Estimates, from a fitted model

# ML-estimated atomic volume Ω [Å³]; ML-estimated energy of formation [eV atom⁻¹]
Ba2HoWO6: 14.8 -3.12
Cu2H11C5SI2O (space group P21/c): 13.2 -0.16
PrFe2B2: 13.0 -0.37
Nd2Ge2N4O: 13.9 -1.31
Y0.97Ho0.03: 33 -0.08
Be4Br6O19: 13.9 -0.62
CuSbTe6S16O6F30: 18.7 -1.45
NdNi2Sn: 18.3 -0.55